Output of a DFT surrogate (not simulated directly)

When an iridium(100)/zinc tin antimonide (100) stack is calculated with ML-r2SCAN+rVV10 with HSE06 band edges (remark: this method failed a lab check), the n-type barrier height is 0.5 eV.